Crystal, Space group, Case, Method, ΔH_sol (elemental solute reference) [eV]
Au, Fm-3m, dilute Ni solute, ML-r2SCAN, 0.54